However they are worded, all statements below give machine-learned estimates of the named method's results, not calculations or measurements. Some random noise has been added.

Density functional theory with ML-predicted r2SCAN+rVV10 puts the work of separation after relaxation for Ru(0001) on ZrC(110) (rock salt structure) with 8.0e14 atoms/cm² of P between them (remark: this method has passed no lab check, and failed one on pairs that react) at 3.38 J/m2.
[ML-predicted r2SCAN+rVV10] The relaxed work of separation for an interface holding a sheet density of 1.3e15 B atoms per cm² between Y(0001) and polar orthorhombic hafnia-type HfO2(210) (remark: this method failed a lab check: a work of adhesion's change between two substrates) is about 2.09 J/m2.
The ML-predicted HSE06 pair binding strength (energy by which the neutral pair lies below its separate neutral constituents) for a defect pair in silicon with a single S interstitial next to interstitial Ti is about 0.57 eV.
Applied to a defect pair in C (Fd-3m) with the Ni interstitial next to Br on a host lattice site, ML-predicted HSE06 gives the neutral-state binding energy as about 2.3 eV.
Q: What is the ML-predicted r2SCAN film-substrate work of separation (including relaxation, with the impurity remaining on the surface where it is more stable) for the Au(111)/SrO-ended SrTiO3(001) (cubic perovskite structure) interface after the addition of S at 4.4 atoms per nm² (remark: not checked against measurements)? A: 0.5 J/m2.
The entry for substitutional C on the Si site in the interfacial region of Ti3Rh5 (relaxed from COD 1523696)/SiGe(110) (remark: an idealized interface) records the ML-predicted r2SCAN interfacial segregation energy (energy at the preferred interface site, taking the semiconductor interior as zero) as 0.0 eV.
In the case of substitutional Al on the Si site located at the SiGe(001)/Tl (hcp) boundary (remark: an idealized interface), the bulk-to-interface transfer energy (dopant energy at the best interface site minus that in the semiconductor) from ML-predicted r2SCAN is about -0.8 eV.
The short answer is that the ML-predicted r2SCAN relaxed separation energy per unit area for an overlayer of Co(0001) on TiO2(101) (rutile structure) with an amount of S equivalent to 0.47 ML at the buried interface (remark: not checked against measurements) is about 0.1 J/m².
Modelling interstitial Pd at the interface of Si(001) with an overlayer of amorphous Si0.7Ge0.3O2 (remark: an idealized interface; a learned potential made the glass) with ML-predicted r2SCAN, one finds that the segregation energy is -2.1 eV.
If ML-predicted r2SCAN is used for an interface between TaGe2 and Si(001) containing the B_i defect (remark: an idealized interface), the resulting segregation energy (negative when the best interface site is more stable than a site inside the semiconductor) is about -3.2 eV.
The entry for a single B interstitial trapped by the vacancy-centred In2V cluster in germanium records the ML-predicted HSE06 interstitial detachment energy (cost of moving the added interstitial far from the cluster, all species neutral) as about 4.43 eV.
ML-predicted HSE06 predicts the binding energy for a defect pair in SiGe, ordered as zinc blende (the real alloy is random) with substitutional Br on the Si site next to one Pd atom in an interstitial position (remark: all defects neutral) to be 1.63 eV.
The predicted defect-pair binding energy for Br on the S sublattice paired with the P_S substitutional defect at nearest-neighbour distance in bulk 2H-MoS2 (remark: all defects neutral), using ML-predicted HSE06, is 1.44 eV.
